Surrogate-model predictions

Task: estimate the ML-hybrid DFT (HSE06) result for gallium replacing zirconium paired with an interstitial copper atom in monoclinic ordered Hf0.5Zr0.5O2 (Pc) (an ordered alloy).
Answer: binding energy Eb (Ga_Zr[-] + Cu_i[2+] -> (Ga_Zr-Cu_i)[+], > 0 is attractive) 1 eV

Task: estimate the estimated hybrid DFT (HSE06) result for Lu on Al's site next to interstitial C in zinc-blende AlAs (F-43m).
Answer: binding energy Eb (Lu_Al[0] + C_i[2-] -> (Lu_Al-C_i)[2-], > 0 is attractive) 0.46 eV